| crystal | symmetry | system | method | remark | result |
|---|---|---|---|---|---|
| amorphous In43Ga32Sn25 oxide | - | - | ML-r²SCAN | a learned potential made the glass | static dielectric constant 14.5 |
| Ta3Hf on amorphous ZrO2 with 2 O/nm² between them | - | - | ML-r²SCAN | a learned potential made the glass; this method failed a lab check | effective metal work function 3.79 eV |
| KPbInMoO6 | R3 | - | ML-HSE | - | ε_inf 4.84 |
| amorphous Hf57W43 oxide | - | - | ML-r2SCAN+rVV10 | a learned potential made the glass | formation energy per atom -2.97 eV/atom |
| As2BInO6 | C2 | - | ML-r²SCAN | - | static dielectric constant 6.9 |
| monolayer HfS2 on Tl(10-10) | - | - | ML-r2SCAN+rVV10 | - | unrelaxed interfacial cleavage energy 0.50 J m⁻² |
| As3CoFeTe | P21 | As vacancy (V_As) | ML-DD-RSH-CAM | further charges may be stable | (+/0) thermodynamic transition level above the valence band edge 0.35 eV |
| CuGeTi4 | F-43m | - | ML-r²SCAN | - | estimated band gap 0.00 eV |
| C13H12FSi3O4 | C2/c | - | ML-r2SCAN+rVV10 | - | ΔH_f -0.58 eV/atom |
| Nb12Co4Ni2Ge3 | P3m1 | - | ML-r²SCAN | - | electron-phonon resistivity at 300 K 190 μΩ cm |
| In0.125Al0.8125Ga0.0625N/Al0.0625Ga0.9375N on ZnO(0001) | - | - | ML-HSE06 with spin–orbit coupling | this method failed a lab check | conduction band offset ΔE_c (positive if lower in the first layer) -0.53 eV |
| Ca4RhZn4 | I4/mmm | - | ML-r²SCAN | - | estimated band gap 0.00 eV |